Approximate values: calculated results with some random noise added.

The approximate HSE06 transition level below conduction band (0/-3) for a V_Al center in rhombohedral LaAlO₃ (R3̄c) is 4.0 eV.
What does approximate HSE06 give for the transition level below conduction band (0/-1) of the Sn_Ga–V_As center in zinc blende GaAs (remark: Sn_Ga–v_As(-1) can rearrange into a lower defect; Sn_Ga–v_As can rearrange into a lower defect)? 0.41 eV.
As for the V_Hf–V_O center in HfZrO₄ (Pc, chemically ordered alloy) (remark: v_Hf–v_O(-4) may not be converged), the transition level below conduction band (-3/-4) with approximate HSE06 comes out at about -0.49 eV.
Applied to Ga on Si's site next to Ga on Si's site in 4H-SiC (P63mc), approximate HSE06 gives the transition level below conduction band (0/-1) as 2.83 eV.
Going by approximate HSE06, the transition level below conduction band (-1/-3) for the F_O–Sr_Hf center in polar orthorhombic HfO₂ (Pca2₁) should be about 0.48 eV.
Method: approximate HSE06; property: transition level below conduction band (+2/0); structure: the Si_Al–Te_As center in zinc blende AlAs; value: 0.03 eV.
